Surrogate-model predictions

With surrogate DFT-HSE06, we obtain for a N–Si defect pair (N(i)–Si(Hf)) in polar orthorhombic HfO2 [#29] a binding energy (positive if they attract) (Si_Hf(0) + N_i(+3) → Si_Hf–N_i(+3)) of 2.52 eV. Calculations on a vacancy–Na defect pair (Vac(C)–Na(Si)) in zinc blende CSi with ML-DFT-HSE06 yield a binding energy (positive if they attract) (Na_Si(-2) + v_C(+1) → Na_Si–v_C(-1)) of 4.36 eV. Calculations on a Ni–Mg defect pair (Ni(i)–Mg(Ga)) in GaN with ML-DFT-HSE06 yield a binding energy (positive if they attract) (Mg_Ga(-1) + Ni_i(+2) → Mg_Ga–Ni_i(+1)) of 1.49 eV.